{"compound": "orthorhombic PdRh₃Ge₂", "space_group": "Pmc2₁", "method": "ML-DFT-r2SCAN", "interband ε2 (1.25 eV)": 34.7}